Estimated by a model fitted to DFT

We ran ML-r2SCAN+rVV10 on ZrSi2-type HfGe2 (010) on a tetragonal Zr5Te4 (110) substrate and found that its work of separation is 1.6 J/m².

We ran ML-r2SCAN+rVV10 on tetragonal MoSi2 (110) on an antifluorite Na2Te (111) substrate (remark: this method failed a lab check: work of separation) and found that its work of separation is 0.6 J/m².

When P-421c Pd4S(001) on Fm-3m Th(100) is calculated with ML-r2SCAN+rVV10, the work of separation is 4.6 J/m².

When orthorhombic NiSi (111) on a tetragonal TaP (101) substrate is calculated with ML-r2SCAN+rVV10, the work of separation is 3.6 J/m².

When Pna21 BiInO3(110) on F-43m AlAs(100) is calculated with ML-r2SCAN+rVV10, the work of separation is 2.4 J/m².

We ran ML-r2SCAN+rVV10 on Pd (001)/KBr (001) (remark: this method failed a lab check: a work of adhesion's change between two substrates) and found that its work of separation is 0.6 J/m².

When P41212 SiO2(001) on F-43m BeS(100) is calculated with ML-r2SCAN+rVV10, the work of separation is 3 J/m².

When bcc Nb (111) on a C15 HfMo2 (111) substrate is calculated with ML-r2SCAN+rVV10, the work of separation is 5.2 J/m².